# A fitted model's guesses for materials that may not exist

According to ML-r²SCAN, KBa4Sc2B8O18ICl2 in P4_2nm has an εs of 9.
At the ML model of a dielectric-dependent hybrid+SOC level, the β-Al0.75Ga1.25O3/β-Al1.5In0.5O3 interface on β-Al1.25In0.25Ga0.5O3(001) (remark: this method failed a lab check) shows a valence band offset Ev(β-Al0.75Ga1.25O3) − Ev(β-Al1.5In0.5O3) of 0.1 eV.
According to ML-HSEsol, AlMg3Li8S12 in P1 has an estimated band gap of 2.2 eV.
At the ML-r²SCAN level, crystalline Nb3Hf/amorphous ZrO2, with 2 O/nm² at the interface (remark: a learned potential made the glass; this method failed a lab check) shows a Φm,eff of 3.6 eV.